Y₃Zr₂Si₅Bi₅Pt₄ (Pbam) by ML-DFT (r2SCAN) → spectral reflectance R(λ) at 650 nm 51.5 %
ZnAs(010) [Pbca]/CaMg₂N₂(101̄1) [P3̄m1] stack, lattice match 3 by ML-r2SCAN+rVV10 with HSE06 band edges → conduction band lineup (ZnAs measured from CaMg₂N₂) -1.82 eV
NaAg₂AsS₄ (I4̄2m) by ML-r2SCAN + SOC → magnitude of the valence-band spin splitting 0.41 meV
Ti₄Nb₃Bi (P4/mmm) by ML-DFT (r2SCAN) → imaginary dielectric function ε2 (interband only) at 1.25 eV 40.1
Hf₂ZnSb (P2₁/m) by ML-DFT (r2SCAN) → formation energy per atom including spin-orbit coupling -0.44 eV per atom
Cu₂AlBS₄ (I4̄), Sc_{Cu} defect by ML-hybrid DFT (HSE06) (remark: further charges may be stable) → (0/-) charge transition level below the CBM 0.31 eV
TlYCl₆ (P2₁/c) by ML-r2SCAN+rVV10 shifted to the HSE06 gap → predicted absorption onset relative to the band gap 0.136 eV
Rh4Be3Al (Im-3m) by ML-DFT (r2SCAN) → bulk modulus B 225 GPa
Sc₄AsTe₃ (P3̄1m) by ML-r2SCAN+rVV10 → formation energy per atom including spin-orbit coupling -1.45 eV per atom
La₄H₈SeS (R3̄m) by ML-DFT (r2SCAN) → F_vib including zero-point energy at 50 K 109.1 meV atom⁻¹
Zr₄PtCu₃ (Pmm2) by ML-DFT (r2SCAN) → real part of the dielectric function at 633 nm -4.9
KCrB₂O₅(OH) (Cc) by ML-r2SCAN+U → volume magnetization μ0M 0.254 T
AlRhSe₃ (R3m), Se_{Al} defect by ML-r2SCAN+rVV10 with HSE06 band edges (remark: further charges may be stable) → (0/-) charge transition level below the CBM 0.74 eV
Zr₂Ru₅GaB₂ (P4/mbm) by ML-DFT (r2SCAN) → speed of sound (transverse waves) 3.56 km s⁻¹
Ac₂(CN₂)₃ (R3̄c) by ML-DFT (r2SCAN) → minimum lattice thermal conductivity 0.617 W/(m·K)
Sr₄HfSiBr₄N₄ (C2/m) by ML-r2SCAN + SOC → magnitude of the valence-band spin splitting 0.00 meV
Sc₂Mn₂Ni₉Ru₃ (P4mm) by ML-DFT (r2SCAN) → maximum atomic magnetic moment μ_max 3.74 μ_B
K₇RbZr₁₆O₃₆ (P1̄) by ML-DFT (r2SCAN) → elastic stiffness constant C11 159 GPa
Ba₆MgAu₅ (P1) by ML-DFT (r2SCAN) → bare Drude plasma energy 2.44 eV
Ca₄MgAu (R3̄) by ML-DFT (r2SCAN) → phonon band center 121 1/cm
KCo(SO4)2 (C2/m) by ML-r2SCAN shifted to the HSE06 gap → photon energy hν at the 1 per micron onset of direct absorption 2.64 eV
Pd2IrPt2 (I4mm) by ML-DFT (r2SCAN) → cohesive energy Ec 5.35 eV per atom
HfZrTiNi3 (I-43m) by ML-DFT (r2SCAN) → spectral reflectance R(λ) at 550 nm 47.3 %
Hf₄Ti₂₈Al₈Cu₃₅Ag₅ (P4/mmm) by ML-DFT (r2SCAN) → wavelength at the reflectance minimum 442 nm
Ti₆V₈Ga₆Fe₉ (I4/mmm) by ML-DFT (r2SCAN) → spectral reflectance R(λ) at 450 nm 54.5 %
La3NaSiSe7 (P63) by ML-r2SCAN shifted to the HSE06 gap → index of refraction for c-polarized light (589 nm) 2.77
La₅Mn₃Cu₁₀Si₂ (Pm3̄m) by ML-DFT (r2SCAN) → volume-specific absorption cross-section σ_abs/V of a small sphere in H₂O (700–1350 nm) 5.62 μm²/μm³
Ag₆GeCl₁₂ (R3̄) by ML-DFT (r2SCAN) → F_vib including zero-point energy at 200 K -10.1 meV atom⁻¹
GeMn5S8 (F-43m) by ML-r2SCAN+rVV10 → mean sound speed 2.43 km s⁻¹
Zn₄VNi₅ (P4/mmm) by ML-DFT (r2SCAN) → cohesive energy Ec 3.62 eV per atom
RbK₂InAs₂ (Cmce) by ML-r2SCAN+rVV10 → c-axis hole effective mass 1.32 m_0
Fe₁₂SiTc₈P₃ (Pmm2) by ML-r2SCAN+rVV10 → elastic modulus 257 GPa